O5 Pa2 (#20) | ML-r²SCAN | elastic shear modulus: 65 GPa
Cr9 Ge9 Mo3 Si3 Ta8 (#216) | ML-r²SCAN | plasma frequency: 1.6 eV
amorphous SiO2/HfO2 gate stack with 75% Ca–25% Sc oxide dipole layer | ML-r²SCAN (remark: a learned potential made the glass; this method failed a lab check; the HfO2 is largely crystalline) | Vth shift: -0.69 V
Ho5 Ir2 (#15) | ML-r²SCAN | electrical resistivity at 300 K: 166 μΩ-cm
C2 K1 Lu1 O6 (#15), interstitial oxygen | ML-DD-RSH-CAM (remark: further charges may be stable) | (+1/0) defect level above the top of the valence band: 2.6 eV
FeZn13/GaN(10-10) metal-semiconductor junction | ML-r2SCAN with HSE06 band edges (remark: this method failed a lab check) | Schottky barrier Φn: 1.2 eV
amorphous Si0.56Mg0.44O1.003N0.371 | ML-r²SCAN (remark: a learned potential made the glass) | formation energy: -2.4 eV/atom
bilayer AgAsH2O2 | ML-r2SCAN+rVV10 (remark: this method failed a lab check) | interfacial work of separation: 0.29 J m⁻²
As7 Li2 Te12(1 0 1) surface (#12) | ML-r²SCAN | E_surf: 0.2 J m⁻²
As2 Ir1 (#43) | ML-r2SCAN+rVV10 | elastic shear modulus: 108 GPa
Bi(0001)/TaB(111) interface | ML-r2SCAN+rVV10 (remark: this method failed a lab check) | ideal work of separation (W_sep): 1.3 J m⁻²
Pb4 Pd1 Pt3 (#115) | ML-r²SCAN | B0: 102 GPa
Sc(0001)/tetragonal zirconia-structured ZrO2(101) interface | ML-r2SCAN+rVV10 with HSE06 band edges | Schottky barrier Φn: 1.0 eV
P6 Sc4 Se18(0 0 1) surface (#2), from the bulk band edges | ML-r2SCAN+rVV10 | valence band maximum below the vacuum level: 6.2 eV
double-layer MgCl(OH) | ML-r2SCAN+rVV10 (remark: this method failed a lab check) | interfacial work of separation: 0.38 J m⁻²
Ni2 Sc4 Zn1 (#166) | ML-PBEsol | ΔEf: -0.3 eV/atom
Ca1 I3 Sn2 (#191) | ML-r²SCAN | plasma frequency: 3.5 eV
ordered In0.75Al0.25P (#215), neutral phosphorus monovacancy, P-rich growth conditions | ML-r2SCAN+rVV10 | defect formation energy: 3.4 eV
amorphous TaO1.198N0.868 | ML-r²SCAN (remark: a learned potential made the glass) | static relative permittivity: 25
Na4 O6 Tc1 Ti1 (#5) | ML-r²SCAN | ΔEf: -2.2 eV/atom
Pd3 Ra7(1 1 -2) surface (#12) | ML-r²SCAN | r²SCAN ΔE_ads(O): -2.4 eV
Cu1 Ni2 Sb3 Sc3 (#187) | ML-r²SCAN | estimated energy band gap: 0.0 eV
N4 Si1 Sr2 Ti1 (#29) | ML-HSE06 | estimated energy band gap: 3.5 eV
Hf1 W1 (#227) | ML-BEEF-vdW | ΔEf: 0.1 eV/atom